Estimates, from a fitted model

# ML-estimated average volume per atom [Å³]
Cs2Y6Cd4Ge3S20 is 24.8
K2Nb3Cl9 is 24.9
Mn3Ag2S3O10 is 13.33
C2H8P0.8As0.2O4N4F is 9.25
LuGe2Pt4 is 16.65
hafnium trifluoride is 16.27
TcSbOF10 is 14.91
TbAuB is 16.76
TlCeH2S2O9 is 13.33
C3F6H2O4Se2 is 13.57
KNiSi2O4HS2 is 15.82
C6PWH7Cl4 is 14.92
Pr3Fe4Si13 (Pm-3n) is 15.73
Cl7RbY2 is 29.2
BaTi2P2O10 is 13.05
DyF6NaRb2 is 17.33
SmMgP is 22.1
BeAlGeO4(OH) is 9.14
BaAg1.99Cu0.01SnS4 is 24.9
Rb3Al4P2O8F9 is 13.29
SrHo2NiS5 is 21.2
EuMnGe is 22.7
Na2Ni2Bi12Se21 is 26.8
Yb12GeH11S2 is 17.15